{"formula": "BaMg2Pd2In2", "sg": "#166", "xc": "ML-DFT-r2SCAN", "optical reflectivity R at 633 nm [%]": 68.0}
{"formula": "MoMnIrSi", "sg": "#216", "xc": "ML-DFT-r2SCAN", "optical reflectivity R at 633 nm [%]": 53.5}
{"formula": "Ir4Si", "sg": "#129", "xc": "ML-DFT-r2SCAN", "optical reflectivity R at 633 nm [%]": 64.5}
{"formula": "IrB", "sg": "#124", "xc": "ML-DFT-r2SCAN", "optical reflectivity R at 633 nm [%]": 50.6}
{"formula": "Ca2Pd3Zn", "sg": "R-3m", "xc": "ML-DFT-r2SCAN", "optical reflectivity R at 633 nm [%]": 59.7}
{"formula": "Ca2La4P12Pd3Pt9", "sg": "#12", "xc": "ML-DFT-r2SCAN", "optical reflectivity R at 633 nm [%]": 41.8}
{"formula": "AlFe3Sn8Pt2", "sg": "#187", "xc": "ML-DFT-r2SCAN", "optical reflectivity R at 633 nm [%]": 60.6}
{"formula": "SeVTe2", "sg": "#166", "xc": "ML-DFT-r2SCAN", "optical reflectivity R at 633 nm [%]": 47.9}